{"compound": "BeCdSe2", "space_group": "Pmc21, No. 26", "system": "Be vacancy (V_Be) diffusion, ion charge: 2, path: the easiest", "method": "ML-HSE06 on a learned potential's paths", "diffusion barrier [eV]": 1.27}
{"compound": "K31BeO32", "space_group": "I4mm, No. 107", "method": "ML-DFT (r2SCAN)", "estimated band gap [eV]": 0.32}